Surrogate-model predictions

We ran ML-predicted HSE06 on In on the Hf sublattice and the Mo-on-Hf substitution on neighbouring sites in monoclinic HfO2 and found that its energy gain upon In_Hf(-1) + Mo_Hf(+2) → In_Hf–Mo_Hf(+1) is 0.58 eV.